Estimated by a model fitted to DFT

estimated r²SCAN+rVV10 predicts that P6_3/mmc Dy (0001)/R-3m RbHoSe2 (10-14) (remark: this method failed a lab check: work of separation) has a work of separation of 1.18 J m⁻².